Surrogate-model predictions

Crystal & Case & Method & Remark & Energy of the +7/+5 transition above the valence band top [eV] \\
\hline
monoclinic HfO2 & extra Na atom between lattice sites adjacent to S at a site normally held by O & ML-HSE06 & shallow levels aren't counted & 0.75 \\